ML estimates for possibly hypothetical materials (not calculations)

When amorphous Sr61Hf31Ta8 oxynitride with 13% N is calculated with ML-r2SCAN (remark: a learned potential made the glass), the εs is 14.7.

We ran ML-r2SCAN on orthorhombic BiSbAs₂S₈ in Imm2 and found that its high-frequency dielectric constant ε∞ (r2SCAN) is 7.26.

When orthorhombic YAu₂Ga₅ in Immm is calculated with ML-r2SCAN, the predicted energy gap is 0.00 eV.

We ran ML-r2SCAN on a neutral iridium monovacancy in trigonal Ba₆IrP in P-31m (Ir-rich chemical potentials) and found that its formation energy is 0.67 eV.

When tetragonal thorium(IV) silicate (ThSiO₄) in I4₁/a is calculated with ML-DD-RSH-CAM with spin-orbit coupling, the predicted energy gap is 8.28 eV.

When the interface of GaAs₀.₁₈₇₅P₀.₈₁₂₅ with Si₀.₄₀₆₂₅Ge₀.₅Sn₀.₀₉₃₇₅, coherently strained to (001)-oriented Ge is calculated with ML-HSE06 + SOC (remark: this method failed a lab check), the valence band lineup (GaAs₀.₁₈₇₅P₀.₈₁₂₅ measured from Si₀.₄₀₆₂₅Ge₀.₅Sn₀.₀₉₃₇₅) is -0.51 eV.

We ran ML-r2SCAN+rVV10 on tetragonal GdAs₂O₄ in I4₁/amd and found that its formation energy per atom is -2.07 eV per atom.

We ran ML-r2SCAN on a (100) slab of cubic Sc₆Au₈Ir₈Si₇ in Fm-3m and found that its surface energy γ is 1.46 J/m2.

We ran an ML model of the study of a defect (r2SCAN+rVV10, against HSE06's band edges) on interstitial H in As2Se2S in C2/m (remark: further charges may be stable) and found that its ΔHf of the defect at EF = E_VBM + Eg/2 in its most favorable growth limit is 1.10 eV.

We ran ML-r2SCAN with HSE06's shift on amorphous B₂O₃-Al₂O₃ (molar ratio 92:8) (remark: a learned potential made the glass; this method failed a lab check) and found that its predicted Tauc band gap is 7.85 eV.

When orthorhombic TlZn₃Si₁₂Ni₄Pd₄ in Imm2 is calculated with ML-r2SCAN, the bulk modulus B0 is 132 GPa.

When trigonal In₇S₁₀I in P3m1 is calculated with ML-r2SCAN+rVV10, the formation energy per atom is -0.74 eV per atom.